Estimates for ideal, clean interfaces

Task: estimate the ML-r2SCAN+rVV10 result for I41/a BaWO4(101) on I41/amd LuVO4(110).
Answer: work of separation 0.6 J m-2

Task: estimate the ML-r2SCAN+rVV10 result for TaIr₃(100) covered by InBi(001).
Answer: work of separation 2.9 J m-2

Task: estimate the ML-r2SCAN+rVV10 result for MoSe₂(0001) covered by Bi₄Se₃(0001) (remark: this method failed a lab check: work of separation).
Answer: work of separation 0.3 J m-2

Q: What does ML-r2SCAN+rVV10 give for Pb₂ZrTiO₆(110) [perovskite (100)] covered by Co₂MnSi(110) (remark: this method failed a lab check: work of separation)?
A: The work of separation is 1.4 J m-2.

Task: estimate the ML-r2SCAN+rVV10 result for V₈N(110) covered by Sc₃InN(110).
Answer: work of separation 3.4 J m-2

Task: estimate the ML-r2SCAN+rVV10 result for rhombohedral Ga₂O₃(0001) covered by Ag(111) (remark: this method failed a lab check: work of separation).
Answer: work of separation 1.2 J m-2

Task: estimate the ML-r2SCAN+rVV10 result for Ir(111) covered by HfTe₅(010).
Answer: work of separation 1.3 J m-2

Task: estimate the ML-r2SCAN+rVV10 result for Rh₂P(100) covered by TbMg(100).
Answer: work of separation 4.6 J m-2

Task: estimate the ML-r2SCAN+rVV10 result for Pnnm Pd2B(101) on Fm-3m Rh(110).
Answer: work of separation 4.1 J m-2

Q: What does ML-r2SCAN+rVV10 give for Pbam Y4C5(110) on P-3m1 CaCd2As2(0001) (remark: this method failed a lab check: work of separation)?
A: The work of separation is 1.2 J m-2.

Task: estimate the ML-r2SCAN+rVV10 result for I4/mmm Bi2O2Se(103) on F-43m LiZnP(110).
Answer: work of separation 0.8 J m-2

Task: estimate the ML-r2SCAN+rVV10 result for Mo₂N(101) covered by Fe₃C(110).
Answer: work of separation 4.6 J m-2

Q: What does ML-r2SCAN+rVV10 give for HfSiO₄(100) covered by Pt₂Si₃(0001) (remark: this method failed a lab check: work of separation)?
A: The work of separation is 1.2 J m-2.

Task: estimate the ML-r2SCAN+rVV10 result for body-centered cubic W(110) covered by Gd₂BiO₂(103).
Answer: work of separation 2.5 J m-2

Task: estimate the ML-r2SCAN+rVV10 result for CoSi₂(111) covered by TiRe(111).
Answer: work of separation 5 J m-2

Q: What does ML-r2SCAN+rVV10 give for ε-GaSe(0001) covered by Li₃N(112̄0)?
A: The work of separation is 0.6 J m-2.

Task: estimate the ML-r2SCAN+rVV10 result for BaSe₃(100) covered by RuO₂(110) (remark: this method failed a lab check: work of separation).
Answer: work of separation 0.9 J m-2

Task: estimate the ML-r2SCAN+rVV10 result for P31c Si3N4(10-10) on Pnma MoO3(100).
Answer: work of separation 1.3 J m-2

Task: estimate the ML-r2SCAN+rVV10 result for BaAgP(0001) covered by Zr₅Ge₃(0001) (remark: this method failed a lab check: work of separation).
Answer: work of separation 1.9 J m-2

Task: estimate the ML-r2SCAN+rVV10 result for P4/mmm FeNi(101) on I-42d ZnSiAs2(110) (remark: this method failed a lab check: work of separation).
Answer: work of separation 2.2 J m-2

Task: estimate the ML-r2SCAN+rVV10 result for BeS(110) covered by Cu₃Al(001) (remark: this method failed a lab check: work of separation).
Answer: work of separation 0.7 J m-2

Q: What does ML-r2SCAN+rVV10 give for InTe(111) covered by TiTc(110)?
A: The work of separation is 2.2 J m-2.

Task: estimate the ML-r2SCAN+rVV10 result for 6H SiC(0001)B covered by Ta₂C(0001) (remark: this method failed a lab check: work of separation).
Answer: work of separation 5.6 J m-2

Q: What does ML-r2SCAN+rVV10 give for Ti₆O(0001) covered by Pt₂B(101̄0)?
A: The work of separation is 5.5 J m-2.